# Learned estimates of DFT results for materials that may not exist (not calculations)

Q: What does ML-r2SCAN+U give for Fe2TiO4 (P4322) (remark: without LO-TO splitting)?
A: The top optical phonon is 679 cm-1.

Task: estimate the ML-HSEsol result for Ca3Ta3CdNiO12 (C2/c) (remark: without LO-TO splitting).
Answer: top optical phonon 866 cm-1

Task: estimate the ML-r2SCAN+U result for the cadmium palladium fluoride Cd₂PdF₈ (C2/m, monoclinic) (remark: without LO-TO splitting).
Answer: top optical phonon 609 cm-1

Q: What does ML-r²SCAN give for Sb14Te5O36 (C2) (remark: without LO-TO splitting)?
A: The top optical phonon is 832 cm-1.

Q: What does ML-r²SCAN give for intermetallic Mn₆V₂Pt₉Rh₂ (Im3̄m, cubic) (remark: without LO-TO splitting)?
A: The top optical phonon is 243 cm-1.

Q: What does ML-r²SCAN give for C₃₀H₃₀N₂O₁₆Y₂ (P1̄, triclinic) (remark: without LO-TO splitting)?
A: The top optical phonon is 3530 cm-1.

Task: estimate the ML-r²SCAN result for WZr4N3 (P63/mmc) (remark: without LO-TO splitting).
Answer: top optical phonon 543 cm-1

Q: What does ML-r²SCAN give for Ac₂(CN₂)S₂ (C2/m, monoclinic) (remark: without LO-TO splitting)?
A: The top optical phonon is 1988 cm-1.

Task: estimate the ML-r²SCAN result for Nb9O21(PO4) (C2) (remark: without LO-TO splitting).
Answer: top optical phonon 1082 cm-1

Q: What does ML-r2SCAN+rVV10 give for GeS₂ (Cm, monoclinic) (remark: without LO-TO splitting)?
A: The top optical phonon is 458 cm-1.

Task: estimate the ML-r2SCAN+U result for intermetallic Sr₂FeRhCo₆ (R3̄, rhombohedral) (remark: without LO-TO splitting).
Answer: top optical phonon 320 cm-1

Task: estimate the ML-r²SCAN result for CaSiF₆ (R3̄, rhombohedral) (remark: without LO-TO splitting).
Answer: top optical phonon 737 cm-1

Q: What does ML-r²SCAN give for CaSn2O5 (Pbam) (remark: without LO-TO splitting)?
A: The top optical phonon is 746 cm-1.

Q: What does ML-HSEsol give for Be₂AsN₃ (Cmc2₁, orthorhombic) (remark: without LO-TO splitting)?
A: The top optical phonon is 968 cm-1.

Task: estimate the ML-r²SCAN result for CaYZn₃As₃O₉ (P2, monoclinic) (remark: without LO-TO splitting).
Answer: top optical phonon 805 cm-1

Q: What does ML-r²SCAN give for Zn3TeS2 (Cc) (remark: without LO-TO splitting)?
A: The top optical phonon is 307 cm-1.

Task: estimate the ML-r2SCAN+rVV10 result for Cd₄OS₃ (R3m, rhombohedral) (remark: without LO-TO splitting).
Answer: top optical phonon 415 cm-1

Q: What does ML-r²SCAN give for SrSO₃ (C2, monoclinic) (remark: without LO-TO splitting)?
A: The top optical phonon is 1029 cm-1.

Task: estimate the ML-r²SCAN result for Mg₃NF₃ (Pm3̄m, cubic) (remark: without LO-TO splitting).
Answer: top optical phonon 553 cm-1

Task: estimate the ML-r2SCAN+rVV10 result for AgInSiSe₄ (I4̄, tetragonal) (remark: without LO-TO splitting).
Answer: top optical phonon 423 cm-1

Q: What does ML-r²SCAN give for Sr₃P₂O₂S₆ (P3̄m1, trigonal) (remark: without LO-TO splitting)?
A: The top optical phonon is 1111 cm-1.

Q: What does ML-r2SCANh give for ZnY4O7 (C2/c) (remark: without LO-TO splitting)?
A: The top optical phonon is 666 cm-1.

Q: What does ML-r²SCAN give for K₄Ge₉O₂₀ (I4₁/a, tetragonal) (remark: without LO-TO splitting)?
A: The top optical phonon is 932 cm-1.

Task: estimate the ML-r2SCAN+U result for K2FeGaO4 (P-3m1) (remark: without LO-TO splitting).
Answer: top optical phonon 641 cm-1

Q: What does ML-r²SCAN give for K₅SiO₄(OH) (C2/m, monoclinic) (remark: without LO-TO splitting)?
A: The top optical phonon is 3056 cm-1.

Task: estimate the ML-r2SCAN+U result for the hafnium vanadium oxide HfVO₄ (P2/c, monoclinic) (remark: without LO-TO splitting).
Answer: top optical phonon 800 cm-1

Q: What does ML-r2SCAN+rVV10 give for the barium calcium zinc phosphide BaCaZnP₂ (Cmc2₁, orthorhombic) (remark: without LO-TO splitting)?
A: The top optical phonon is 310 cm-1.

Q: What does ML-r²SCAN give for Ge₄Se₉ (Pca2₁, orthorhombic) (remark: without LO-TO splitting)?
A: The top optical phonon is 339 cm-1.

Task: estimate the ML-r²SCAN result for the calcium lanthanum phosphide Ca₃LaP₃ (P2₁3, cubic) (remark: without LO-TO splitting).
Answer: top optical phonon 295 cm-1

Task: estimate the ML-HSEsol result for Ca2MgSb2 (Fd-3m) (remark: without LO-TO splitting).
Answer: top optical phonon 258 cm-1

Task: estimate the ML-r2SCAN+U+rVV10 result for PtTiSF6 (I-42d) (remark: without LO-TO splitting).
Answer: top optical phonon 736 cm-1

Task: estimate the ML-r2SCAN+U result for MgNb₂VSb₂O₁₂ (P1̄, triclinic) (remark: without LO-TO splitting).
Answer: top optical phonon 830 cm-1